compound, space group, method, result
ordered Ba1.5Ca0.5TiO4, "P-3m1, No. 164", ML-r²SCAN, mean longitudinal optical phonon energy 42 meV
Ca6Ge2Si, "Immm, No. 71", ML-r²SCAN, ε_2 at 1 eV excluding the intraband (Drude) term 4.3